- Cu8Mg4Ge4AsTe15 (space group Cm), (010) surface: ML-r²SCAN specific surface energy 0.39 J/m2
- CuBe₃BS₅ (space group C222₁), (041)-oriented surface: ML-r²SCAN+rVV10 specific surface energy 0.80 J/m2